ML-r²SCAN gives HfZrRuPtSb₂ (space group Pmm2) a bulk modulus of 152 GPa. an ML model of a learned potential gives amorphous Si84Y10La6 oxide a density of 2.7 g/cm³. ML-r2SCAN with HSE06 band edges predicts that the H interstitial (Hᵢ) in lithium tantalum fluoride LiTaF₆ (space group R3̄) (in the growth that favours it most) (remark: further charges may be stable) has a formation energy with Fermi level in mid gap of 0.3 eV. ML-r2SCAN+rVV10 gives 2L-CoBi₂Te₄ (remark: this method failed a lab check) a work of separation of 0.33 J/m². ML-r²SCAN gives O in Cu at 700 K a free energy of segregation to grain boundaries of -0.8 eV. ML-r2SCAN with hybrid band edges predicts that the gallium nitride/Sn₀.₅Ga₀.₅O₁.₅N₀.₁₇ interface (remark: a learned potential made the glass; this method failed a lab check) has an electron barrier of -0.7 eV. ML-r²SCAN gives the sodium scandium sulfide NaSc₅S₈ (space group Cmcm) an estimated band gap of 1.6 eV. ML-r²SCAN gives non-crystalline Si–Al–Ta–O (17.4 at.% Si, 8.4 at.% Al, 7.7 at.% Ta and 66.6 at.% O) (remark: a learned potential made the glass) a formation energy of -2.9 eV/atom. ML-r2SCAN with HSE06's shift predicts that non-crystalline PTeS (atomic ratio P:Te:S = 23:37:40) (remark: a learned potential made the glass; this method failed a lab check) has an estimated Tauc gap of 1.0 eV. ML-r²SCAN predicts that dilute-limit P incorporation in Hf (space group Fd3̄m) has a heat of solution from its element of -1.0 eV. ML-r2SCAN+rVV10 gives the (001) surface of PaO(BO3) (space group Pmma) a surface energy of 0.7 J/m². ML-r2SCAN with HSE06 band edges gives C on P's site in BeGeAsP (space group I212121) (in the growth that favours it most) (remark: further charges may be stable) a formation energy with Fermi level in mid gap of 1.8 eV. ML-r²SCAN predicts that non-crystalline Sn–Mg–Al–O (25.8 at.% Sn, 7.3 at.% Mg, 3.3 at.% Al and 63.7 at.% O) (remark: a learned potential made the glass) has a static dielectric constant of 14. ML-r²SCAN predicts that B and Nb on each other's sites in Nb2B (space group Fddd) (charge: 0) has an energy to exchange two nearby atoms of 7.2 eV. ML-r²SCAN predicts that a (101̄0)-oriented surface of niobium aluminum boride Nb₅Al₃B (space group P6₃/mcm) has a surface energy of 2.3 J/m². ML-r²SCAN predicts that Mg4In2Te7 (space group P63/mmc) has an electronic permittivity of 7.7. ML-r2SCAN+U predicts that a neutral O monovacancy (VO) in magnesium nickel niobium oxide Mg₅Ni₃Nb₄O₁₈ (space group P3) (O-rich) has a formation energy of 5.8 eV. ML-r²SCAN gives a solid solution of selenium in silver at a temperature of 600 K a free energy of segregation to grain boundaries of -0.3 eV. ML-r²SCAN predicts that dilute-limit S incorporation in Ti (space group P6/mmm) has a heat of solution from its element of -1.5 eV. ML-r²SCAN predicts that NpPaTa8Se8S8 (space group R3m) (remark: without LO-TO splitting) has a highest zone-center phonon of 374 cm⁻¹. ML-r2SCAN with HSE06 band edges predicts that the indium phosphide (110)–Cr₃Ge interface (remark: this method failed a lab check) has an electron barrier of 0.3 eV. ML-r2SCAN+rVV10 predicts that a (112)-oriented surface of zirconium manganese arsenide ZrMnAs (space group Pnma) has a work function of 4.0 eV. ML-r²SCAN gives Fe₂Si₄Pt₂Rh₈Au₅ (space group Cm) an estimated band gap of 0.0 eV. ML-r2SCAN+D4 predicts that the cobalt tin sulfide Co₆Sn₃S₂ (space group P2₁) has a formation energy of -0.1 eV per atom. ML-r2SCAN+rVV10 with HSE06 band edges gives a copper(001)/β-silicon nitride-structured silicon nitride (101̄0) stack an electron barrier of 3.6 eV. an ML model of the study of adsorption in HSE06+D4 (starting from r2SCAN's structures) gives a (010)-oriented surface of Lu₂Fe₂Cd intermetallic (space group Cmmm) an adsorption energy of OH by HSE06+D4 of -2.2 eV. ML-HSE gives the barium magnesium manganese fluoride BaMgMnF₆ (space group P3̄1c) an estimated band gap of 5.3 eV. ML-r²SCAN predicts that Gd2Ti3O9 (space group P-3m1) has a formation energy of -3.5 eV per atom. ML-r2SCAN+rVV10 gives the barium zinc selenide BaZnSe (space group P6₃/mmc) a bulk modulus of 45 GPa. ML-HSE06+SOC gives Al0.25Ga0.75N/In0.1875Al0.8125N on Al0.0625Ga0.9375N(0001) (remark: this method failed a lab check) a hole barrier from the first layer into the second of 0.1 eV. ML-r2SCAN+rVV10 predicts that non-crystalline Nb–Al–Ba–O (22.4 at.% Nb, 6.9 at.% Al, 2.2 at.% Ba and 68.5 at.% O) (remark: a learned potential made the glass) has a density of 4.2 g/cm³. ML-r²SCAN gives LiTeO₂Br (space group P2₁/m) a bulk modulus of 30 GPa.